Machine-learning estimates, not calculations

BiGaO$_{3}$ (001) [Pcca]/Si$_{3}$N$_{4}$ (10$\bar{1}$0) [P31c] interface / ML-estimated r2SCAN+rVV10 / work of separation (WoS) 2.45 J/m²
TbHg (100) [Pm$\bar{3}$m]/LuMg (100) [Pm$\bar{3}$m] interface / ML-estimated r2SCAN+rVV10 / work of separation (WoS) 2.84 J/m²
Li (110) [Im$\bar{3}$m]/YAlO$_{3}$ (110) [Pnma] interface / ML-estimated r2SCAN+rVV10 (remark: this method failed a lab check: work of separation) / work of separation (WoS) 1.46 J/m²
CdAs$_{2}$O$_{6}$ (10$\bar{1}$0) [P$\bar{3}$1m]/ZrO$_{2}$ (100) [Pca2$_{1}$] interface / ML-estimated r2SCAN+rVV10 / work of separation (WoS) 2.63 J/m²
CoSn$_{2}$ (100) [I4/mcm]/CuGaS$_{2}$ (103) [I$\bar{4}$2d] interface / ML-estimated r2SCAN+rVV10 (remark: this method failed a lab check: work of separation) / work of separation (WoS) 1.12 J/m²
Pm-3m ZrIr3(100) on Cmcm LaRh(010) / ML-estimated r2SCAN+rVV10 / work of separation (WoS) 4.04 J/m²
NbAs (101) [I4$_{1}$md]/MgPd (110) [Pm$\bar{3}$m] interface / ML-estimated r2SCAN+rVV10 / work of separation (WoS) 2.26 J/m²
P63/mmc Cd(0001) on R-3m As(0001) / ML-estimated r2SCAN+rVV10 / work of separation (WoS) 0.56 J/m²
Au (111)/PbO (001) / ML-estimated r2SCAN+rVV10 (remark: this method failed a lab check: a work of adhesion's change between two substrates) / interfacial cleavage energy 0.74 J/m²
Bi$_{2}$Ir$_{2}$O$_{7}$ (110) [Fd$\bar{3}$m]/Ta$_{2}$Te$_{3}$ (20$\bar{1}$) [C2/m] interface / ML-estimated r2SCAN+rVV10 / work of separation (WoS) 0.81 J/m²
Cmcm HfTe5(010) on P-3m1 Ti2O(0001) / ML-estimated r2SCAN+rVV10 / work of separation (WoS) 2.05 J/m²
ErSb (100) [Fm$\bar{3}$m]/Ni (111) [Fm$\bar{3}$m] interface / ML-estimated r2SCAN+rVV10 / work of separation (WoS) 2.55 J/m²
P63/mmc Zr3Al3C5(0001) on Cmcm Pd3Te2(010) / ML-estimated r2SCAN+rVV10 / work of separation (WoS) 2.69 J/m²
VH$_{2}$ (110) [Fm$\bar{3}$m]/LaCu$_{2}$ (10$\bar{1}$0) [P6/mmm] interface / ML-estimated r2SCAN+rVV10 / work of separation (WoS) 2.61 J/m²
Pm-3m MgAu(111) on Pm-3m ZrIr3(100) / ML-estimated r2SCAN+rVV10 / work of separation (WoS) 3.39 J/m²
BP (110) [F$\bar{4}$3m]/Ca$_{3}$WO$_{6}$ (10$\bar{1}$) [P2$_{1}$/c] interface / ML-estimated r2SCAN+rVV10 / work of separation (WoS) 1.75 J/m²
ScAl$_{3}$ (100) [Pm$\bar{3}$m]/RhTe (10$\bar{1}$0) [P6$_{3}$/mmc] interface / ML-estimated r2SCAN+rVV10 / work of separation (WoS) 1.93 J/m²
P63/mmc Sm(0001) on Fd-3m ZrMo2(111) / ML-estimated r2SCAN+rVV10 / work of separation (WoS) 3.67 J/m²
Be (10$\bar{1}$0) [P6$_{3}$/mmc]/MoB (001) [I4$_{1}$/amd] interface / ML-estimated r2SCAN+rVV10 / work of separation (WoS) 3.83 J/m²
NbRh$_{3}$ (100) [Pm$\bar{3}$m]/CsPbBr$_{3}$ (100) [Pm$\bar{3}$m] interface / ML-estimated r2SCAN+rVV10 (remark: this method failed a lab check: work of separation) / work of separation (WoS) 1.44 J/m²
BaGeF$_{6}$ (01$\bar{1}$2) [R$\bar{3}$m]/Sr$_{4}$As$_{2}$O (001) [I4/mmm] interface / ML-estimated r2SCAN+rVV10 / work of separation (WoS) 0.73 J/m²
Hf$_{5}$Si$_{3}$ (10$\bar{1}$0) [P6$_{3}$/mcm]/CaS (100) [Fm$\bar{3}$m] interface / ML-estimated r2SCAN+rVV10 (remark: this method failed a lab check: work of separation) / work of separation (WoS) 1.37 J/m²
KCl (100) [Fm$\bar{3}$m]/Cu$_{2}$HgSiTe$_{4}$ (110) [I$\bar{4}$2m] interface / ML-estimated r2SCAN+rVV10 / work of separation (WoS) 0.27 J/m²
Ca(111) on Ta-ended Ta2B(001) (CuAl2 structure) / ML-estimated r2SCAN+rVV10 (remark: this method has passed no lab check, and failed one on pairs that react) / interfacial cleavage energy 2.17 J/m²